Predictions of a model fitted to DFT

We ran ML-r2SCANh on K12Ti11WSe30 (space group P1) and found that its bandgap calculated with spin–orbit coupling (SOC) is 1.16 eV.
We ran ML-r2SCAN on Ba6RhPd2Ti (space group R3m) and found that its bandgap calculated with spin–orbit coupling (SOC) is 0.00 eV.
When AgAuLa6 (space group R-3m) is calculated with ML-HSE06, the bandgap calculated with spin–orbit coupling (SOC) is 0.00 eV.
We ran ML-r2SCAN on Hf2Sc2Ta2SnSb (space group Pm) and found that its bandgap calculated with spin–orbit coupling (SOC) is 0.00 eV.
When K2ZrUO6 (space group Fm-3m) is calculated with ML-HSE06, the bandgap calculated with spin–orbit coupling (SOC) is 3.52 eV.
We ran ML-HSE06 on TlSrPSe4 (space group P21/m) and found that its bandgap calculated with spin–orbit coupling (SOC) is 1.93 eV.
When Sr3Al2WO9 (space group C2/m) is calculated with ML-r2SCAN+U, the bandgap calculated with spin–orbit coupling (SOC) is 2.60 eV.
We ran ML-r2SCAN on LaMgAu2Zn (space group I-4m2) and found that its bandgap calculated with spin–orbit coupling (SOC) is 0.00 eV.
We ran ML-HSE06 on BaPO2(AsO4) (space group P21/c) and found that its bandgap calculated with spin–orbit coupling (SOC) is 5.99 eV.
When Ca2RbScSe4 (space group P2/m) is calculated with ML-HSE06, the bandgap calculated with spin–orbit coupling (SOC) is 2.15 eV.
When AlAsO3 (space group Pnma) is calculated with ML-HSE06, the bandgap calculated with spin–orbit coupling (SOC) is 4.49 eV.
When CsK2Li3Hf3O9 (space group Pm) is calculated with ML-r2SCAN, the bandgap calculated with spin–orbit coupling (SOC) is 4.33 eV.
We ran ML-HSE06 on Cu2CdSrSSe3 (space group Cm) and found that its bandgap calculated with spin–orbit coupling (SOC) is 0.09 eV.
We ran ML-HSE06 on RbNa2CuBr4 (space group Cmcm) and found that its bandgap calculated with spin–orbit coupling (SOC) is 3.74 eV.
We ran ML-r2SCAN+rVV10 on LiMgTiIn3Te6 (space group Cm) and found that its bandgap calculated with spin–orbit coupling (SOC) is 0.11 eV.
When Sr3ScPd12 (space group P4/mmm) is calculated with ML-r2SCAN, the bandgap calculated with spin–orbit coupling (SOC) is 0.00 eV.
We ran ML-HSE06 on Li8Sr3Ca3CuP3As12 (space group P21) and found that its bandgap calculated with spin–orbit coupling (SOC) is 0.96 eV.
We ran ML-HSE06 on ZrSc9Sn2Se4S8 (space group Pmm2) and found that its bandgap calculated with spin–orbit coupling (SOC) is 0.02 eV.
We ran ML-r2SCAN on U2NiAuAl6 (space group P4mm) and found that its bandgap calculated with spin–orbit coupling (SOC) is 0.00 eV.
When Lu3OsO7 (space group Cmcm) is calculated with ML-r2SCAN, the bandgap calculated with spin–orbit coupling (SOC) is 0.89 eV.
We ran ML-r2SCAN on IrPt2Zn5 (space group I4/mmm) and found that its bandgap calculated with spin–orbit coupling (SOC) is 0.00 eV.
When Li6CdO4 (space group P42/nmc) is calculated with ML-HSE06, the bandgap calculated with spin–orbit coupling (SOC) is 4.34 eV.
When SiP7Pb8Se21O3 (space group P21/c) is calculated with ML-r2SCAN+rVV10, the bandgap calculated with spin–orbit coupling (SOC) is 0.88 eV.
When CsAg2SbSe4 (space group I222) is calculated with ML-HSE06, the bandgap calculated with spin–orbit coupling (SOC) is 1.03 eV.